ML-DFT-r2SCAN predicts that PdPtAl<sub>2</sub> (No. 11) has a transverse acoustic velocity of 2.55 km/s.